{"formula": "a-As₄₆P₈Se₄₆", "xc": "ML-r2SCAN+rVV10", "remark": "a learned potential made the glass", "Young's modulus E [GPa]": 17}
{"formula": "amorphous 73ZnO·17GeO₂·10WO₃", "xc": "ML-r2SCAN+rVV10", "remark": "a learned potential made the glass", "Young's modulus E [GPa]": 80}
{"formula": "a-Hf₂₂In₂₁Se₅₇", "xc": "ML-r2SCAN+rVV10", "remark": "a learned potential made the glass", "Young's modulus E [GPa]": 40}
{"formula": "a-Al₀.₃₈La₀.₂₅Ta₀.₂₂Si₀.₁₅O₁.₃₇₃N₀.₂₈₁", "xc": "ML-r2SCAN+rVV10", "remark": "a learned potential made the glass", "Young's modulus E [GPa]": 106}
{"formula": "a-Zr₆₇H₃₃ (density 1.901 g/cm³)", "xc": "ML-r2SCAN+rVV10", "remark": "a learned potential made the glass", "Young's modulus E [GPa]": 80}
{"formula": "amorphous Si62Ca18B11Nb9 oxide", "xc": "ML-r2SCAN+rVV10", "remark": "a learned potential made the glass", "Young's modulus E [GPa]": 59}
{"formula": "amorphous P49B45Sr6", "xc": "ML-r2SCAN", "remark": "a learned potential made the glass; the modulus is about 15% above a fully relaxed glass's", "Young's modulus E [GPa]": 96}
{"formula": "Mo₇₅Ge₂₅ amorphous alloy", "xc": "ML-r2SCAN", "remark": "a learned potential made the glass; the modulus is about 15% above a fully relaxed glass's", "Young's modulus E [GPa]": 169}
{"formula": "amorphous 30.7Al₂O₃·53.6SiO₂·15.7MgO", "xc": "ML-r2SCAN+rVV10", "remark": "a learned potential made the glass", "Young's modulus E [GPa]": 102}
{"formula": "amorphous Te77Ta19Lu4 oxide", "xc": "ML-r2SCAN+rVV10", "remark": "a learned potential made the glass", "Young's modulus E [GPa]": 54}
{"formula": "amorphous Ta50Ni37Ti13 oxide", "xc": "ML-r2SCAN+rVV10", "remark": "a learned potential made the glass", "Young's modulus E [GPa]": 101}
{"formula": "Zr₈₀Ta₆P₁₄ amorphous alloy", "xc": "ML-r2SCAN", "remark": "a learned potential made the glass; the modulus is about 15% above a fully relaxed glass's", "Young's modulus E [GPa]": 93}